ML-HSE predicts that Zn2MnMgCa2As4 (Cmc21) has an ion-clamped dielectric constant of 9.7. ML-r²SCAN gives YBaF5 (Cm) a heat of formation of -3.92 eV/atom. ML-r2SCAN+rVV10 with HSE06 band edges predicts that the interface between Fe(110) and BaWO4(101) has an n-type Schottky barrier height of 1.80 eV. an ML model of the study of adsorption in HSE06+D4 (starting from r2SCAN+rVV10's structures) gives the (100) surface of InNbMo2O8 (P21/c) an energy of adsorption of hydrogen from D4-corrected HSE06 of -0.19 eV. ML-HSE06+SOC gives the In0.75Al0.25As0.8125P0.1875–GaAs heterointerface, (001) orientation, at the in-plane lattice constant of In0.3125Ga0.6875As (remark: this method failed a lab check) a conduction band offset (GaAs relative to In0.75Al0.25As0.8125P0.1875) of 0.04 eV. ML-r²SCAN predicts that a Lu3Tc/Al2O3 stack (remark: a learned potential made the glass; this method failed a lab check) has an effective work function (EWF) of 3.37 eV. ML-r2SCAN+rVV10 with HSE06 band edges gives R-3m RbYS2(10-14) on P63/mmc InGaO3(10-10), fit 2 a valence band offset (RbYS2 relative to InGaO3) of 1.44 eV. ML-r²SCAN gives a film of ZrRh3 on AlGaN2(000-1) an interface energy per unit area of 1.47 J m⁻². ML-r2SCAN with HSE06 band edges predicts that a film of ZrGa2 on Si(001) (remark: this method failed a lab check) has an n-type Schottky barrier height of 0.23 eV. ML-r²SCAN predicts that a film of TiPt8 on β-Ga2O3(100) has an interface energy per unit area of 1.32 J m⁻². ML-r2SCAN+rVV10 gives the interface between Pt3Sn(111) and Mg-ended MgB2(0001) (remark: this method failed a lab check) an interfacial work of separation of 3.47 J m⁻². ML-r²SCAN predicts that barium in silver at 800 K has a free energy of solute segregation to grain boundaries of -1.30 eV.